Estimates, from a fitted model

For each compound: ML-estimated bandgap [electronvolts]; ML-estimated thermal conductivity [W/(m K)]; ML-estimated formation enthalpy [eV/atom]; ML-estimated Debye characteristic temperature [K]; ML-estimated melting point [kelvin]
FeP₀.₀₄As₁.₉₆: 0.20 9 -0.29 514 1300
LiGaSe₆Si₂: 2.9 1.3 -0.79 233 1000
BiSnBS₄: 1.7 1.0 -0.46 199 890
PSbTe: 0.74 1.8 -0.05 201 750
YMnAgP2H2O7: 3.9 1.4 -2.19 374 1100
SnAgTe₄Ga: 0.8 1.0 -0.27 171 890
Cs₃P₂AsTe₁₁: 1.1 0.54 -0.39 120 690
La₁.₉₉Pr₀.₀₁SO₂: 4.5 5.9 -3.63 364 2300
Pr₀.₁Tl₁.₉PtS₂: 1.0 0.9 -0.46 139 1000
ordered AgCd₀.₅Hg₁.₅LaS₄ (P1): 1.7 0.44 -0.94 201 1200
K2Ga2Cl6 (I4/m): 4.4 1.0 -1.71 177 570
Bi₁.₂Sb₀.₈Se₂.₇₃S₀.₂₇: 0.8 0.52 -0.28 170 920
Mg₃Na₄Te₃I₂O₁₃: 3.5 1.8 -1.87 339 1300
CdYbRbS₃: 2.7 1.6 -1.60 203 1400
Gd2Cr3O12: 2.6 2.8 -2.41 325 1300
HgI₀.₂Br₀.₈: 2.5 0.39 -0.47 103 530
LiGa₀.₃In₀.₇Te₂: 1.8 2.3 -0.70 181 940
Al1.92Tl0.08Os: 0.55 11 -0.52 453 2100
Ca2MnTeO6: 2.8 2.9 -2.44 487 1900
Mn₇Na₄P₆O₂₄ (Cm): 5.2 2.1 -2.50 515 1400
InCsP₂S₇: 2.9 0.9 -0.68 191 950
ZrSr₂O₄ (I4/mmm): 5.1 2.9 -3.51 488 2600
InBe₃S₄Cl: 3.4 3.2 -1.14 352 1400
Cu₁.₉₂O₀.₉₆N₀.₁₀₈S₀.₀₁₂: 2.4 2.6 -0.50 208 1300